Rough figures, taken from calculations and perturbed at random

## α-quartz SiO2 (space group P3221), C on Si's site next to interstitial Cu
approximate hybrid DFT (HSE06) results
remark: the host may rearrange around C_Si–Cu_i(-1); C_Si–Cu_i can rearrange into a lower defect
transition level above valence band (0/-1): 5.07 eV

## m-hafnium(IV) oxide, Al on the Hf site (AlHf)
approximate hybrid DFT (HSE06) results
remark: the host may rearrange around Al_Hf(+1)
transition level above valence band (+1/0): 0.45 eV

## alpha-aluminum(III) oxide (space group R$\bar{3}$c), Ga–N complex (GaAl–NO)
approximate hybrid DFT (HSE06) results
remark: Ga_Al–N_O(+4) may not be converged
transition level above valence band (+4/+3): 0.2 eV